Values estimated by a neural network for possibly hypothetical materials:

| Crystal | Space group | Functional | Bulk modulus −V(∂P/∂V) [GPa] |
|---|---|---|---|
| orthorhombic Ca2 Ga1 Ir1 Rh1 | Imm2 | ML-DFT-r2SCAN | 89 |
| La9Cu3Au4 | P4/mmm | ML-DFT-r2SCAN | 51 |